Machine-learning estimates, not calculations

{"formula": "Lu(0001)/BaCO₃(001) junction", "xc": "ML-estimated r2SCAN+rVV10", "remark": "this method failed a lab check: work of separation", "W_sep [J/m^2]": 1.01}
{"formula": "P6/mmm HfB2(0001) on P42/mnm TaO2(100)", "xc": "ML-estimated r2SCAN+rVV10", "W_sep [J/m^2]": 3.14}
{"formula": "Im-3m W(110) on Pmmn TaNi3(001)", "xc": "ML-estimated r2SCAN+rVV10", "W_sep [J/m^2]": 5.14}
{"formula": "ScAlN₂(010) [wurtzite (10-10)]/SiO₂(001) [I4̄2d] junction", "xc": "ML-estimated r2SCAN+rVV10", "W_sep [J/m^2]": 2.99}